Crystal & Space group & Theory & Bulk modulus [GPa] \\
\hline
Na3Ti8B18 & P-6m2 & ML-DFT-r2SCAN & 121 \\
La6TaGa18Pd4 & Immm & ML-DFT-r2SCAN & 90 \\
Os$_{4}$Co$_{4}$Al$_{16}$PrLa$_{7}$ & No. 1 & ML-DFT-r2SCAN & 91 \\
InAcTeO$_{6}$ & No. 163 & ML-DFT-r2SCAN & 127 \\
LuAsS$_{3}$ & No. 40 & ML-r2SCAN+rVV10 & 24 \\
La$_{2}$Ca$_{2}$BrF$_{9}$ & No. 97 & ML-DFT-r2SCAN & 78 \\
V$_{3}$GaZn$_{2}$O$_{11}$ & No. 2 & ML-DFT-r2SCAN & 118 \\
InBa$_{2}$S$_{3}$Cl & No. 129 & ML-DFT-r2SCAN & 42 \\
NiTiY$_{6}$B$_{4}$CO$_{16}$ & No. 6 & ML-DFT-r2SCAN & 160 \\
Sn$_{3}$GaSb$_{2}$Te$_{3}$ & No. 1 & ML-r2SCAN+rVV10 & 32 \\
Ag$_{2}$Ra$_{3}$Li$_{2}$CsS$_{2}$Te$_{6}$ & No. 35 & ML-r2SCAN+rVV10 & 32 \\
LiAl2O4H & R-3m & ML-DFT-r2SCAN & 154 \\
Y$_{3}$NaSi$_{2}$F$_{18}$ & No. 164 & ML-DFT-r2SCAN & 68 \\
V4SiC2P & P-6m2 & ML-DFT-r2SCAN & 225 \\
KPrO2 & I41/amd & ML-DFT-r2SCAN & 78 \\
Zr$_{7}$SiNiC$_{3}$ & No. 1 & ML-DFT-PBEsol & 153 \\
RhTi$_{6}$Ge$_{2}$ & No. 189 & ML-DFT-r2SCAN & 142 \\
Sc3Sr3Mg2 & Immm & ML-DFT-r2SCAN & 27 \\
Bi$_{2}$ZnBa & No. 139 & ML-DFT-r2SCAN & 35 \\
Ir$_{7}$YSr$_{22}$O$_{48}$ & No. 88 & ML-r2SCAN+U & 102 \\
Cu$_{3}$CoBa$_{4}$ & No. 6 & ML-r2SCAN+rVV10 & 21 \\
Sn$_{2}$Ca$_{2}$Mg$_{2}$Ba & No. 21 & ML-DFT-r2SCAN & 33 \\
SrAg$_{2}$SnTeS$_{3}$ & P1 & ML-r2SCAN+rVV10 & 39 \\
Ni$_{3}$Y$_{2}$SeSi$_{4}$ & No. 123 & ML-DFT-r2SCAN & 129 \\